Estimated by a model fitted to DFT

formula & functional & ideal work of separation [J m⁻²] \\
\hline
Li2Se(111)/hexagonal Si3N4(10-10) junction & ML-r2SCAN+rVV10 & 1.81 \\